Estimated by a model fitted to DFT

| Formula | Method | Remark | Work of separation [J/m²] |
|---|---|---|---|
| R-3m Ba3P2O8(0001) on R-3m MgB9N(0001) | surrogate r²SCAN+rVV10 | - | 0.78 |
| R-3c TeO3(01-12) on top of Ibam Ba2ZnBi2(010) | surrogate r²SCAN+rVV10 | - | 2.65 |
| Fm-3m NbN(100) on top of P6_3/mmc Sr(0001) | surrogate r²SCAN+rVV10 | - | 1.21 |
| Fm-3m Pb(111) on top of Cmce KO(111) | surrogate r²SCAN+rVV10 | this method failed a lab check: work of separation | 0.32 |
| Pmmn Cu3Al(100) on top of Fd-3m NdMg2(111) | surrogate r²SCAN+rVV10 | - | 2.36 |
| R-3m SrZrN2(10-14) on top of F-43m AgI(110) | surrogate r²SCAN+rVV10 | - | 0.68 |
| F-43m InP(100) on P4/nmm SrTiN2(001) | surrogate r²SCAN+rVV10 | - | 0.91 |
| C2/m TaTe2(20-1) on top of Pmmn Cu3Al(001) | surrogate r²SCAN+rVV10 | - | 0.94 |